A fitted model's guesses for materials that may not exist.

ML-r²SCAN with HSE06's shift run on a-Se-P (45 at.% P, balance Se) (remark: a learned potential made the glass; this method failed a lab check) finished: predicted Tauc band gap = 1.73 eV
ML-r²SCAN with HSE06's shift run on a-Se-Sb-Si-Ge (13 at.% Sb, 7 at.% Si and 3 at.% Ge, balance Se) (remark: a learned potential made the glass; this method failed a lab check) finished: predicted Tauc band gap = 1.39 eV
ML-r²SCAN with HSE06's shift run on amorphous Nb62Zr38 oxynitride with 6% N (remark: a learned potential made the glass; this method failed a lab check) finished: predicted Tauc band gap = 3.87 eV
ML-r²SCAN with HSE06's shift run on a-S-Sb-Ge (34 at.% Sb and 10 at.% Ge, balance S) (remark: a learned potential made the glass; this method failed a lab check) finished: predicted Tauc band gap = 1.51 eV
ML-r²SCAN with HSE06's shift run on amorphous La53Al47 oxynitride with 46% N (remark: a learned potential made the glass; this method failed a lab check) finished: predicted Tauc band gap = 3.33 eV
ML-r²SCAN with HSE06's shift run on a-SiAlON (34.1 at.% Si, 2.2 at.% Al, 48.5 at.% O and 15.3 at.% N) (remark: a learned potential made the glass; this method failed a lab check) finished: predicted Tauc band gap = 5.75 eV
ML-r²SCAN with HSE06's shift run on amorphous Ge38Sb33Se29 (remark: a learned potential made the glass; this method failed a lab check) finished: predicted Tauc band gap = 0.35 eV
ML-r²SCAN with HSE06's shift run on amorphous tin magnesium boron oxide (Mg/(Sn+Mg+B) = 0.26, B/(Sn+Mg+B) = 0.13) (remark: a learned potential made the glass; this method failed a lab check) finished: predicted Tauc band gap = 2.87 eV